Surrogate-model predictions

ferroelectric orthorhombic hafnium oxide, Hf-site Sr next to an interstitial Mn atom (Sr_{Hf}–Mn_{i}) by ML-estimated HSE06 → binding energy (positive if they attract) (Sr_Hf(-2) + Mn_i(0) → Sr_Hf–Mn_i(-2)) 0.35 eV
4H-silicon carbide in P6_3mc, #186, antisite C on the Si sublattice next to C-site Se (C_{Si}–Se_{C}) by ML-estimated HSE06 → binding energy (positive if they attract) (between neutral defects) 2.09 eV
monoclinic zirconia, Zr-site Al next to Zr-site C (Al_{Zr}–C_{Zr}) by ML-HSE06 → binding energy (positive if they attract) (Al_Zr(0) + C_Zr(0) → Al_Zr–C_Zr(0)) 0.98 eV
alpha-gallium nitride, Ga-site As next to an interstitial C atom (As_{Ga}–C_{i}) by surrogate HSE06 → binding energy (positive if they attract) (As_Ga(0) + C_i(-1) → As_Ga–C_i(-1)) 1.7 eV
alpha-alumina in R-3c, #167, O-site As next to Al-site Y (As_{O}–Y_{Al}) by ML-predicted HSE06 → binding energy (positive if they attract) (between neutral defects) 0.27 eV